Estimates for ideal, clean interfaces

surrogate r²SCAN+rVV10 gives Pm-3m Sc3InN(110) on P6/mmm YbSi2(10-11) a work of separation of 1.86 J/m2.
surrogate r²SCAN+rVV10 predicts that Pm-3m TmTl(100) on Pnma SrHfO3(010) (remark: this method failed a lab check: work of separation) has a work of separation of 2.05 J/m2.
surrogate r²SCAN+rVV10 predicts that cubic GeTe(100) on a cubic InSb(100) substrate has a work of separation of 0.52 J/m2.
surrogate r²SCAN+rVV10 predicts that Fm-3m Ir(110) on Fm-3m Rb2Te(111) (remark: this method failed a lab check: work of separation) has a work of separation of 1.09 J/m2.
surrogate r²SCAN+rVV10 predicts that TaN(001) (rock salt structure) covered by Ce(111) (remark: this method has passed no lab check, and failed one on pairs that react) has a work of separation of 2.66 J/m2.
surrogate r²SCAN+rVV10 gives orthorhombic CaAg(111) on a hexagonal ZrB2(10-11) substrate a work of separation of 1.96 J/m2.
surrogate r²SCAN+rVV10 predicts that cubic LaNi2(111) on a cubic LaPd3(111) substrate has a work of separation of 2.27 J/m2.
surrogate r²SCAN+rVV10 predicts that tetragonal CaO2(001) on an orthorhombic K2Se3(010) substrate has a work of separation of 0.49 J/m2.
surrogate r²SCAN+rVV10 gives tetragonal TiAl3(001) on an orthorhombic FeSe2(101) substrate (remark: this method failed a lab check: work of separation) a work of separation of 2.33 J/m2.
surrogate r²SCAN+rVV10 gives hexagonal NiSb(10-11) on a Heusler Co2FeSi(111) substrate a work of separation of 3.32 J/m2.
surrogate r²SCAN+rVV10 gives cubic NiMnSb(100) on a cubic GaAs(100) substrate (remark: this method failed a lab check: work of separation) a work of separation of 2.57 J/m2.
surrogate r²SCAN+rVV10 gives hexagonal TiB2(0001) on a rock-salt MgO(100) substrate (remark: this method failed a lab check: work of separation) a work of separation of 1.07 J/m2.